Surrogate-model predictions

Calculations on the tetragonal MnAl (001)/hexagonal NiSb (0001) interface with ML-predicted r2SCAN+rVV10 yield a work of separation per unit area of 3.62 J/m2.